Estimated by a model fitted to DFT

formula & symmetry & case & theory & remark & result \\
\hline
wurtzite AlN & - & As on Al's site next to P on Al's site & surrogate HSE06 & shallow levels aren't counted & distance of the -2/-4 level below the conduction band 0.04 eV \\
monoclinic HfO2 & P21/c & Ti in place of one Hf atom next to a Be_i interstitial & estimated HSE06 & - & stabilization energy of the pair in Ti_Hf(0) + Be_i(+2) → Ti_Hf–Be_i(+2) 0.41 eV \\
InGaZnO4 & P2/m & Li at an interstitial site and S at a site normally held by O side by side, an ordered alloy & ML-estimated HSE06 & shallow levels aren't counted & transition level below conduction band (+3/+1) 2.16 eV \\
alpha-Al2O3 & R-3c & Al monovacancy directly beside substitutional Sc on the Al site & ML-HSE06 & - & E_B (neutral) 0.57 eV \\
4H-SiC & P63mc & complex of a C_Si substitution and interstitial K & ML-predicted HSE06 & - & binding energy (positive if they attract) (C_Si(0) + K_i(+1) → C_Si–K_i(+1)) 0.42 eV \\
monoclinic ZrO2 & P21/c & Fe at an interstitial site next to an extra Mn atom between lattice sites & ML-predicted HSE06 & - & E_B (neutral) 0.4 eV \\
molybdenite (MoS2) & P63/mmc & Cl_S-Ni_i complex & ML-estimated HSE06 & shallow levels aren't counted & ε(+2/+1) − E_V 0.2 eV \\
SnO2 & P42/mnm & -5 state of Y_Sn bound to a nearest-neighbour Sn vacancy, rutile & surrogate r2SCAN & - & migration barrier 2.61 eV \\
cubic Sc2O3 & - & substitutional F on the O site with Ga occupying one O site as its nearest neighbour & ML-estimated HSE06 & shallow levels aren't counted & transition level above valence band (+4/+2) 2.52 eV \\
InP & - & interstitial N atoms in charge state -1, zinc-blende & estimated r2SCAN & - & long-range migration barrier 1.43 eV \\
β-Ga2O3 & C2/m & Al_Ga-Ni_i pair & estimated HSE06 & shallow levels aren't counted & ε(+2/+1) above the valence band maximum 2.5 eV \\
sphalerite ZnTe & - & Cu on the Zn site paired with a Ge_Zn substitution & ML-HSE06 & shallow levels aren't counted & position of the +1/-1 level above the VBM 1.15 eV \\